* Ba5Sr2Zn9SeSO14 (P-1): ML-r²SCAN+rVV10 hole mass 2.8 m_e
* Sr3MnTa2O9 (P-3m1, No. 164): ML-r²SCAN+U hole mass 2.8 m_e
* Zn2InGaSe5 (Cm, No. 8): ML-DFT-r2SCAN hole mass 0.7 m_e
* SrAg2V4S12 (P4/nbm, No. 125): ML-DFT-r2SCAN hole mass 1.8 m_e
* Cs2Cd2Te2S (C2/m, No. 12): ML-r²SCAN+rVV10 hole mass 1.0 m_e
* Na6Ni3Sn4S13 (P21, No. 4): ML-r²SCAN, averaged at 300 K, over all directions mean hole mass 9 mₑ
* Na2Fe(SO4)F (Pbcn): ML-r²SCAN+U hole mass 17 m_e
* BaSO4 (Pc): ML-DFT-r2SCAN hole mass 9 m_e
* SrMgAlAgS4 (P-1, No. 2): ML-DFT-r2SCAN hole mass 1.2 m_e
* C14H14O2S2 (C2/c, No. 15): ML-DFT-r2SCAN hole mass 6 m_e
* AgZn2InS4 (Cm, No. 8): ML-DFT-r2SCAN hole mass 0.8 m_e
* FrMgVF6 (Imma, No. 74): ML-r²SCAN+U hole mass 31 m_e